These calculated values have been blurred a little, so none is exact

- diamond cubic Si in Fd-3m, first-neighbour pair formed by the Co_i defect and a single C atom replacing Si: approximate HSE06 binding energy (positive if they attract) (between neutral defects) 0.13 eV
- alpha-quartz SiO2 in P3221, substitutional C on the O site and an extra Na atom between lattice sites side by side: approximate HSE06 (remark: C_O–Na_i(+1) is lower with its parts further apart) association energy for C_O(0) + Na_i(+1) → C_O–Na_i(+1) -0.02 eV
- 4H-SiC in P63mc, C antisite on the Si site paired with vanadium substituting for Si: approximate HSE06 Eb (C_Si× + vanadium_Si′ ⇌ (C_Si-vanadium_Si)′, isolated defects minus complex) -0.16 eV
- o-HfO2 in Pca21, Ta_Hf substitutional defect as a nearest neighbour of the La_Hf substitutional defect: approximate HSE06 (remark: some electrons of La_Hf–Ta_Hf(-4) may be the host's own; La_Hf–Ta_Hf(-4) may not be converged; some electrons of Ta_Hf(-3) may be the host's own) fixed-charge binding energy (q = -4) 0.58 eV